Machine-learning estimates, not calculations

- cubic boron arsenide, manganese–calcium complex (Mnᵢ–Ca_B): ML-estimated HSE06 hybrid DFT binding energy (positive if they attract) (Ca_B(0) + Mn_i(+1) → Ca_B–Mn_i(+1)) 0.75 eV
- InP (F-43m), Ni migration by the interstitial mechanism, zinc-blende, charge 0: ML-estimated HSE06 hybrid DFT migration barrier 0.73 eV
- h-boron nitride, indium–carbon complex (In_B–C_B): ML-HSE06 hybrid DFT binding energy (positive if they attract) (Fermi level at the conduction band's bottom) 0.69 eV
- CaF2 (Fm-3m), Zr on Ca's site next to Zr on Ca's site: ML-HSE06 hybrid DFT binding energy (positive if they attract) (Fermi level at mid-gap) -1.13 eV